Q: What does ML-DD-RSH-CAM give for a Mg_Ge center in monoclinic Sr2GaGeN (No. 11) (remark: further charges may be stable)?
A: The transition level above valence band (0/-1) is 0.18 eV.

Q: What does ML-r2SCAN with HSE06 band edges give for a S_B center in tetragonal ZnBS2 (No. 122) (remark: further charges may be stable)?
A: The transition level above valence band (0/-1) is 1.38 eV.

Task: estimate the ML-HSE06 result for a F_i center in monoclinic PdN2F3 (No. 12) (remark: further charges may be stable).
Answer: transition level above valence band (0/-1) 1.56 eV

Q: What does ML-r2SCAN with HSE06 band edges give for a N_Sb center in monoclinic Ba2BiSbO6 (remark: further charges may be stable)?
A: The transition level above valence band (0/-1) is 1.13 eV.

Q: What does ML-r2SCAN with HSE06 band edges give for a Va_Bi center in orthorhombic BiVO4 (bismuth vanadate) (No. 64) (remark: further charges may be stable)?
A: The transition level above valence band (0/-1) is 0.85 eV.

Task: estimate the ML-HSE06 result for a Li_Zn center in trigonal ZnS (zinc sulfide) (No. 156) (remark: further charges may be stable).
Answer: transition level above valence band (0/-1) 0.22 eV

Task: estimate the ML-DD-RSH-CAM result for a N_i center in orthorhombic Mg3WN4 (No. 31) (remark: further charges may be stable).
Answer: transition level above valence band (0/-1) 3.47 eV

Q: What does ML-r2SCAN with HSE06 band edges give for a N_Se center in monoclinic Cu6Zn3Sn3Se4S8 (No. 8) (remark: further charges may be stable)?
A: The transition level above valence band (0/-1) is 0.08 eV.

Task: estimate the ML-r2SCAN+rVV10 with HSE06 band edges result for a Vac_S center in monoclinic Y2TeSeS (No. 14) (remark: further charges may be stable).
Answer: transition level above valence band (0/-1) 2.02 eV

Q: What does ML-HSE06 give for a Sb_i center in monoclinic SrSb2Te4 (No. 12) (remark: further charges may be stable)?
A: The transition level above valence band (0/-1) is 0.85 eV.

Q: What does ML-HSE06 give for interstitial Cl in Rb6CdCl8 (Fm-3m) (remark: further charges may be stable)?
A: The transition level above valence band (0/-1) is 2.06 eV.

Task: estimate the ML-r2SCAN with HSE06 band edges result for Co vacancy in Ta4Co5As5 (I-4) (remark: further charges may be stable).
Answer: transition level above valence band (0/-1) 1.66 eV

Task: estimate the ML-r2SCAN with HSE06 band edges result for an Al_Si center in wurtzite-stannite copper zinc silicon sulfide (remark: further charges may be stable).
Answer: transition level above valence band (0/-1) 0.14 eV

Task: estimate the ML-r2SCAN with HSE06 band edges result for a S_F center in cubic Sr2NF (strontium nitride fluoride) (No. 227) (remark: further charges may be stable).
Answer: transition level above valence band (0/-1) 0.69 eV

Task: estimate the ML-DD-RSH-CAM result for Ra on In's site in Cu2InAlTe4 (I-42m) (remark: further charges may be stable).
Answer: transition level above valence band (0/-1) 0.12 eV

Q: What does ML-r2SCAN with HSE06 band edges give for an Al_Si center in monoclinic Ag2SiSe3 (No. 14) (remark: further charges may be stable)?
A: The transition level above valence band (0/-1) is 0.15 eV.